Machine-learning estimates for known or invented materials (not calculations).

With ML-r2SCAN meta-GGA, we obtain for the (111) surface of titanium gallium boride Ti4GaB7 in Cmcm a CO adsorption energy (r2SCAN) of -1.78 eV.

Calculations on the (0001) surface of platinum beryllium germanide Pt3BeGe2 in P6/mmm with ML-RPBE yield a RPBE E_ad(CO) of -0.55 eV.

Calculations on the (001) surface of Sr-Y-Pd compound SrY4Pd4 in C2/m with ML-RPBE yield an adsorption energy of atomic carbon at the GGA-RPBE level of 2.82 eV.

With ML-r2SCAN meta-GGA, we obtain for the (11-1) surface of titanium antimonide Ti5Sb8 in C2/m a r²SCAN adsorption energy of N of -0.49 eV.

Calculations on the (0001) surface of Ga2CSb in P6_3/mmc with ML-r2SCAN meta-GGA yield a r²SCAN adsorption energy of H of -0.19 eV.

Calculations on the (131) surface of Zr3BBi in Cmcm with an ML model of the study of adsorption in HSE06+D4 (starting from r2SCAN's structures) yield a CO adsorption energy (HSE06+D4) of -3.22 eV.

With an ML model of the study of adsorption in HSE06 (starting from r2SCAN+rVV10's structures), we obtain for the (100) surface of strontium magnesium arsenide Sr2Mg2As3 in C2/m a ΔE_S* (HSE06) of -1.44 eV.

With an ML model of the study of adsorption in HSE06 (starting from r2SCAN's structures), we obtain for the (001) surface of magnesium yttrium oxide MgY2O4 in Pnma a ΔE_F* (HSE06) of 0.78 eV.

With ML-r2SCAN meta-GGA, we obtain for the (101) surface of NdLuAlGaO6 in P-42m an OH adsorption energy (r2SCAN) of 0.40 eV.

Calculations on the (210) surface of Hf-Co-Sn compound Hf7Co2Sn2 in Imm2 with ML-RPBE yield an adsorption energy of atomic oxygen at the GGA-RPBE level of -3.04 eV.

With ML-r2SCAN meta-GGA, we obtain for the (101) surface of Mn4V2Fe7Si5 in P42/mmc a r²SCAN adsorption energy of H of -0.97 eV.

Calculations on the (001) surface of AlHfTaO6 in Pbcn with ML-RPBE yield an adsorption energy of atomic hydrogen at the GGA-RPBE level of 0.81 eV.

Calculations on the (110) surface of Ce5AcN6 in C2/m with an ML model of the study of adsorption in HSE06 (starting from r2SCAN's structures) yield a ΔE_H* (HSE06) of -0.80 eV.

Calculations on the (0001) surface of titanium iron germanide Ti2Fe3Ge in P6_3/mmc with ML-RPBE yield an adsorption energy of atomic oxygen at the GGA-RPBE level of -1.59 eV.

With ML-RPBE, we obtain for the (111) surface of SrZn2Si6O15 in Pbca an adsorption energy of atomic hydrogen at the GGA-RPBE level of 0.38 eV.

Calculations on the (31-1) surface of Ta2V2N3 in C2/m with ML-r2SCAN meta-GGA yield a r²SCAN adsorption energy of H of -0.67 eV.

With ML-BEEF-vdW, on RPBE's structures, we obtain for the (151) surface of molybdenum aluminum boride MoAlB in Cmcm a H adsorption energy (BEEF-vdW) of -0.52 eV.

With an ML model of the study of adsorption in HSE06 (starting from r2SCAN's structures), we obtain for the (01-1) surface of La8Gd3Al9B4O36 in P-1 a ΔE_F* (HSE06) of 0.49 eV.

With ML-BEEF-vdW, on RPBE's structures, we obtain for the (100) surface of Li4Tb3GdNi30 in Cm an O adsorption energy (BEEF-vdW) of -1.33 eV.

Calculations on the (0001) surface of SrFeO3 in P63/mmc with ML-RPBE yield an adsorption energy of atomic oxygen at the GGA-RPBE level of 2.23 eV.

Calculations on the (001) surface of Mn7Cu2Si3Pd6 in P-4m2 with ML-RPBE yield an adsorption energy of atomic hydrogen at the GGA-RPBE level of 0.01 eV.

Calculations on the (001) surface of magnesium boride MgB4 in C2/m with ML-RPBE yield an adsorption energy of atomic nitrogen at the GGA-RPBE level of -0.81 eV.

With an ML model of the study of adsorption in HSE06 (starting from r2SCAN's structures), we obtain for the (111) surface of Ca-Y-Al compound CaYAl4 in F-43m a H2O adsorption energy (HSE06) of -0.81 eV.

With ML-RPBE, we obtain for the (112) surface of copper arsenide Cu3As in I4/mmm a RPBE E_ad(CO) of -0.61 eV.

With ML-RPBE, we obtain for the (001) surface of LaMn2AuTe2O12 in P-1 an adsorption energy of atomic hydrogen at the GGA-RPBE level of -1.29 eV.

Calculations on the (10-13) surface of Sr3Dy6Bi2Te6S9 in P3m1 with an ML model of the study of adsorption in HSE06+D4 (starting from r2SCAN's structures) yield a CO adsorption energy (HSE06+D4) of -0.69 eV.

With ML-RPBE, we obtain for the (111) surface of Tb15Cr6InTe8S21 in Fmm2 an adsorption energy of atomic hydrogen at the GGA-RPBE level of -0.28 eV.

With ML-RPBE, we obtain for the (110) surface of indium gallium nitride InGa7N8 in F-43m an adsorption energy of atomic carbon at the GGA-RPBE level of 3.46 eV.

With an ML model of the study of adsorption in HSE06+D4 (starting from r2SCAN's structures), we obtain for the (103) surface of HfAsTe in Immm a H2O adsorption energy (HSE06+D4) of -0.80 eV.

Calculations on the (0001) surface of Li4Pa4CrN2O11 in P3m1 with ML-r2SCAN meta-GGA yield a r²SCAN adsorption energy of F of -0.45 eV.

With ML-RPBE, we obtain for the (100) surface of Ni2CoMoO6 in Cmmm a RPBE E_ad(CO) of -0.53 eV.

Calculations on the (103) surface of ThMn2Ge2 in I4/mmm with ML-r2SCAN meta-GGA yield a r²SCAN adsorption energy of H of -0.18 eV.